Surrogate-model predictions

- Pmc21 AlGaN2(010) [wurtzite (10-10)] on Pna21 CdP2(100): ML-estimated r2SCAN+rVV10 ideal work of separation 1.33 J m-2
- P6$_{3}$/mmc Hf$_{3}$Al$_{3}$C$_{5}$(0001) on a Pm$\bar{3}$m PrB$_{6}$(111) substrate: ML-estimated r2SCAN+rVV10 ideal work of separation 2.52 J m-2
- P-3m1 ZrTe2(0001) on Im-3m Na(111): ML-estimated r2SCAN+rVV10 ideal work of separation 0.87 J m-2
- P4/mmm PdHg(101) on an I4/mmm Bi$_{2}$O$_{2}$Se(101) substrate: ML-estimated r2SCAN+rVV10 (remark: this method failed a lab check: work of separation) ideal work of separation 0.72 J m-2
- P6$_{3}$/mmc Ta$_{3}$AlC$_{2}$(0001) on a Pm$\bar{3}$m TmTl(110) substrate: ML-estimated r2SCAN+rVV10 ideal work of separation 3.17 J m-2
- Ibam Ti$_{6}$Ge$_{5}$(010) on a R$\bar{3}$c LaCuO$_{3}$(01$\bar{1}$2) substrate: ML-estimated r2SCAN+rVV10 ideal work of separation 5.79 J m-2
- P63/m Nb3S4(10-10) on Fd-3m MgAl2O4(110): ML-estimated r2SCAN+rVV10 (remark: this method failed a lab check: work of separation) ideal work of separation 1.12 J m-2
- CuPd(110) on YB6(111) (calcium hexaboride structure): ML-estimated r2SCAN+rVV10 (remark: this method has passed no lab check, and failed one on pairs that react) ideal work of separation 2.63 J m-2
- I4/mcm CuAl$_{2}$(101) on a P6$_{3}$/mmc V$_{2}$AlC(0001) substrate: ML-estimated r2SCAN+rVV10 ideal work of separation 4.08 J m-2
- Immm V$_{3}$B$_{4}$(001) on an I4/mmm RbAgO(110) substrate: ML-estimated r2SCAN+rVV10 (remark: this method failed a lab check: work of separation) ideal work of separation 2.38 J m-2
- P3121 IrGe4(0001) on P212121 BaSiO3(001): ML-estimated r2SCAN+rVV10 (remark: this method failed a lab check: work of separation) ideal work of separation 0.74 J m-2
- P63/mmc AuSn(0001) on Im-3m Ir3Ge7(110): ML-estimated r2SCAN+rVV10 ideal work of separation 2.06 J m-2